Machine-learning estimates, not calculations

{"compound": "P-6m2 MoC(11-20)/Fm-3m Ni(100)", "method": "ML-predicted r²SCAN+rVV10", "ideal work of separation (W_sep) [J/m²]": 4.42}
{"compound": "I4/mcm Ta2Ni(110)/Pnnm PtGe2(110)", "method": "ML-predicted r²SCAN+rVV10", "ideal work of separation (W_sep) [J/m²]": 4.11}
{"compound": "Fm-3m TaN(100)/F-43m Li2AgSb(100)", "method": "ML-predicted r²SCAN+rVV10", "remark": "this method failed a lab check: work of separation", "ideal work of separation (W_sep) [J/m²]": 1.2}
{"compound": "Pm-3m LuPd(110) on Pnma LaScO3(001)", "method": "ML-predicted r²SCAN+rVV10", "remark": "this method failed a lab check: work of separation", "ideal work of separation (W_sep) [J/m²]": 2.32}